Q: What does ML-r2SCAN with HSE06 band edges give for a Cu interstitial defect (Cu_i) in SO2 (space group P41212) (at the defect's most favorable μ limit) (remark: further charges may be stable)?
A: The formation energy with the Fermi level at midgap is 1.69 eV.

Q: What does ML-r2SCAN with HSE06 band edges give for Al on Si's site in Na5Pr4Si4O16F (space group I-4) (in the growth that favours it most) (remark: further charges may be stable)?
A: The formation energy with the Fermi level at midgap is 0.12 eV.

Q: What does ML-r2SCAN with HSE06 band edges give for Y on Ca's site in CaCu2S2 (space group P-3m1) (in the growth that favours it most) (remark: further charges may be stable)?
A: The formation energy with the Fermi level at midgap is 0.81 eV.

Q: What does ML-r2SCAN with HSE06 band edges give for Mg on Y's site in Li6Y3HoSi2S9O4 (space group P21/c) (in the growth that favours it most) (remark: further charges may be stable)?
A: The formation energy with the Fermi level at midgap is 0.41 eV.

Q: What does ML-r2SCAN with HSE06 band edges give for a Ca self-interstitial (Ca_i) in Ca2Si (space group Pnma) (at the defect's most favorable μ limit) (remark: further charges may be stable)?
A: The formation energy with the Fermi level at midgap is 2.26 eV.

Task: estimate the ML-r2SCAN with HSE06 band edges result for a H interstitial defect (H_i) in BaB2Se6 (space group Cmce) (at the defect's most favorable μ limit) (remark: further charges may be stable).
Answer: formation energy with the Fermi level at midgap 1.14 eV

Task: estimate the ML-r2SCAN with HSE06 band edges result for a Na interstitial defect (Na_i) in Sr2BiV3O11 (space group P-1) (at the defect's most favorable μ limit) (remark: further charges may be stable).
Answer: formation energy with the Fermi level at midgap 0.38 eV

Q: What does ML-r2SCAN+rVV10 with HSE06 band edges give for S vacancy in Ba2P2S6 (space group Cccm) (in the growth that favours it most) (remark: further charges may be stable)?
A: The formation energy with the Fermi level at midgap is 0.68 eV.

Task: estimate the ML-r2SCAN with HSE06 band edges result for P on Sn's site in ZnSnP2 (space group I-42d) (in the growth that favours it most) (remark: further charges may be stable).
Answer: formation energy with the Fermi level at midgap 1.14 eV

Q: What does an ML model of the study of a defect (r2SCAN, against HSE06's band edges) give for a N substitutional on O (N_O) in Ca2In3Sn2BiO12 (space group R3) (remark: further charges may be stable)?
A: The formation energy of the defect with the Fermi level at mid-gap, under growth conditions that favour it is 3.09 eV.

Q: What does ML-r2SCAN+rVV10 with HSE06 band edges give for antisite S on the Ga sublattice (S_Ga) in BiGaS3 (space group Pnma) (at the defect's most favorable μ limit) (remark: further charges may be stable)?
A: The formation energy with the Fermi level at midgap is 1.47 eV.

Q: What does ML-r2SCAN with HSE06 band edges give for antisite Ti on the Te sublattice (Ti_Te) in BaTiTeO6 (space group P312) (at the defect's most favorable μ limit) (remark: further charges may be stable)?
A: The formation energy with the Fermi level at midgap is 2.49 eV.

Q: What does ML-r2SCAN+rVV10 with HSE06 band edges give for a H interstitial defect (H_i) in ZrNBr (space group R-3m) (at the defect's most favorable μ limit) (remark: further charges may be stable)?
A: The formation energy with the Fermi level at midgap is 0.84 eV.

Q: What does ML-r2SCAN with HSE06 band edges give for a S vacancy (V_S) in CuScS2 (space group I-42d) (at the defect's most favorable μ limit) (remark: further charges may be stable)?
A: The formation energy with the Fermi level at midgap is 3.07 eV.

Q: What does an ML model of the study of a defect (r2SCAN+rVV10, against HSE06's band edges) give for a F substitutional on S (F_S) in ordered CdSe0.8S0.2 (space group P3m1) (remark: further charges may be stable)?
A: The formation energy of the defect with the Fermi level at mid-gap, under growth conditions that favour it is 0.58 eV.

Task: estimate the ML-r2SCAN with HSE06 band edges result for a S vacancy (V_S) in CuPtSbS3 (space group P212121) (at the defect's most favorable μ limit) (remark: further charges may be stable).
Answer: formation energy with the Fermi level at midgap 1.42 eV

Task: estimate the ML-r2SCAN+rVV10 with HSE06 band edges result for antisite Te on the Zn sublattice (Te_Zn) in ordered Mg0.5Zn0.5Te (space group I-42d) (at the defect's most favorable μ limit) (remark: further charges may be stable).
Answer: formation energy with the Fermi level at midgap 1.72 eV

Q: What does ML-r2SCAN with HSE06 band edges give for antisite O on the Si sublattice (O_Si) in Zr9Si7O32 (space group I-42m) (at the defect's most favorable μ limit) (remark: further charges may be stable)?
A: The formation energy with the Fermi level at midgap is 5.85 eV.

Q: What does an ML model of the study of a defect (r2SCAN, against HSE06's band edges) give for an O self-interstitial (O_i) in Pr3AlO6 (space group R-3) (remark: further charges may be stable)?
A: The formation energy of the defect with the Fermi level at mid-gap, under growth conditions that favour it is 0.35 eV.

Q: What does ML-r2SCAN with HSE06 band edges give for K on Pb's site in KPbInSe3 (space group Cm) (in the growth that favours it most) (remark: further charges may be stable)?
A: The formation energy with the Fermi level at midgap is -0.05 eV.

Task: estimate the ML-r2SCAN+rVV10 with HSE06 band edges result for a Hf substitutional on Al (Hf_Al) in chalcopyrite AgAlTe2 (at the defect's most favorable μ limit) (remark: further charges may be stable).
Answer: formation energy with the Fermi level at midgap 1.53 eV

Q: What does ML-r2SCAN+rVV10 with HSE06 band edges give for a C self-interstitial (C_i) in CN (space group P63/mmc) (at the defect's most favorable μ limit) (remark: further charges may be stable)?
A: The formation energy with the Fermi level at midgap is 5.48 eV.

Q: What does ML-r2SCAN+rVV10 with HSE06 band edges give for a Te vacancy (V_Te) in MgAl3As3Te (space group Pmc21) (at the defect's most favorable μ limit) (remark: further charges may be stable)?
A: The formation energy with the Fermi level at midgap is 2.18 eV.

Q: What does ML-r2SCAN+rVV10 with HSE06 band edges give for a Mg substitutional on Si (Mg_Si) in Li2CdSiTe4 (space group I-42m) (at the defect's most favorable μ limit) (remark: further charges may be stable)?
A: The formation energy with the Fermi level at midgap is 1.13 eV.